These calculated values have been blurred a little, so none is exact.

When Li_i at the Si₀.₅Ge₀.₅/Si(110) heterointerface (sheet concentration of 0.6×10¹⁴ atoms/cm²) (remark: the alloy is an ordered stand-in) is treated with approximate r²SCAN, the interfacial segregation energy (Si bulk reference) is about -0.20 eV.
If approximate HSE06 is used for a defect pair of sulfur replacing oxygen and an interstitial hydrogen atom in monoclinic hafnium oxide (P2₁/c) (remark: a level of S_O–H_i may be missing), the resulting pair binding energy (neutral pair from neutral constituents, positive if bound) is 0.89 eV.
Our approximate HSE06 estimate of the pair binding energy (neutral pair from neutral constituents, positive if bound) for Mo on In's site next to interstitial H in bixbyite In2O3 (Ia-3) is 0.3 eV.
Approximate r²SCAN E_bind of the vacancy-impurity complex (attractive if > 0) for diffusion of the Nb_Ag-V_Ag complex in fcc silver: about 0.0 eV.
Approximate HSE06 puts the 2D migration barrier in the (0 0 1) plane for Bᵢ diffusion in 4H-silicon carbide (q = +3) at 1.56 eV.
With exchange and correlation described by approximate r²SCAN, the highest saddle-point energy for solute jumps for diffusion of the Al_Zr-V_Zr complex in rock-salt zirconium nitride (remark: The lowest form has the vacancy as far from the guest as the definition allows, so they may repel, and be kept together only by the definition) is 1.7 eV.
Entry for Cu alloyed with Pt (T = 500 K): approximate r²SCAN free energy change per solute atom on segregation from the bulk to grain boundaries = -0.4 eV.
For a defect pair of magnesium replacing hafnium and an interstitial copper atom in monoclinic hafnium oxide (P2₁/c), the (0/−1) charge transition level above the VBM at the approximate HSE06 level of theory is about 3.5 eV.
Applied to I-42d AgInS2(110) on Pm-3m Ca3SnO(110), approximate r²SCAN+rVV10 with HSE06 band edges gives the CBM of AgInS₂ relative to Ca₃SnO as about -0.94 eV.
What does approximate r²SCAN (Ansatz, on a learned potential's structure, mesh ang: 32) give for the energy of segregation per defect of a Σ17(410) Cu GB (variant 2) with C_Cu at the site of small atomic volume? -1.0 eV.
The 2D migration barrier in the (1 0 0) plane for Mnᵢ diffusion in monoclinic hafnium oxide (q = +3, unpaired electrons: 4), according to approximate HSE06, is about 2.90 eV.
Modelling F on O's site next to Sn on Si's site in α-quartz SiO2 (P3221) (remark: the host may rearrange around F_O(0)) with approximate HSE06, one finds that the pair binding energy (F_O⁰ + Sn_Si⁰ ⇌ (F_O–Sn_Si)⁰, positive if bound) is 2.1 eV.
Question: For a defect pair of phosphorus replacing germanium and an interstitial hydrogen atom in zinc-blende SiGe (F4̄3m, modeled as an ordered alloy), what is the pair binding energy (neutral pair from neutral constituents, positive if bound) in approximate HSE06? Answer: 1.48 eV.
The (+1/0) charge transition level above the VBM that approximate PBE0 assigns to a defect pair of tin replacing hafnium and tungsten replacing hafnium in monoclinic hafnium oxide (P2₁/c) is about 3.6 eV.
